Machine-learning estimates (not calculations)

| Compound | Functional | Remark | Work of separation [J/m²] |
|---|---|---|---|
| monoclinic Ga4GeO8(201) with a monoclinic TaSb2(001) overlayer | ML-r2SCAN+rVV10 | this method failed a lab check | 1.93 |